Surrogate-model predictions

ML-predicted HSE06 run on 3C-SiC (F-43m), B_Si substitutional defect immediately neighbouring the Ge-on-Si substitution finished: binding energy with pair and constituents neutral = 0 eV
estimated r2SCAN run on Si, interstitial Pd with charge +2, diamond-cubic finished: migration barrier = 0.63 eV
ML-predicted HSE06 run on α-Al2O3, F atom occupying an O site next to Fe substituting for Al (remark: shallow levels aren't counted) finished: transition level above valence band (+3/+2) = 0.03 eV
ML-HSE06 run on monoclinic ZrO2 (P21/c), nearest-neighbor pair of an extra, interstitial manganese atom and niobium on the zirconium site (remark: shallow levels aren't counted) finished: transition level above valence band (0/-1) = 4.38 eV
estimated HSE06 run on monoclinic HfO2, Fe_Hf substitution next to a Sr atom occupying a Hf site (remark: shallow levels aren't counted) finished: +1/0 level relative to the VBM = 0.51 eV
ML-predicted HSE06 run on wurtzite GaN (P63mc), Nb in place of one Ga atom paired with a Mn_i interstitial finished: complex binding energy for total charge +2 = 0.33 eV
ML-HSE06 run on beta-Ga2O3, Y_Ga-V_O pair (remark: shallow levels aren't counted) finished: ε(+2/0) referenced to the valence band edge = 2.87 eV